Estimated by a model fitted to DFT

{"compound": "Fm-3m Pd(110)/Pnma LaScO3(100) junction", "method": "surrogate r²SCAN+rVV10", "remark": "this method failed a lab check: work of separation", "work of separation [J m⁻²]": 1.6}
{"compound": "Cmcm KCuO2(010)/R-3c GaF3(11-20) junction", "method": "surrogate r²SCAN+rVV10", "work of separation [J m⁻²]": 0.43}
{"compound": "Pm-3m Na3OCl(110)/Fd-3m C(110) junction", "method": "surrogate r²SCAN+rVV10", "work of separation [J m⁻²]": 0.71}
{"compound": "Ni(111) on Nb2O5(110) (B-type pentoxide structure)", "method": "surrogate r²SCAN+rVV10", "remark": "this method failed a lab check: a work of adhesion's change between two substrates", "work of separation [J m⁻²]": 1.3}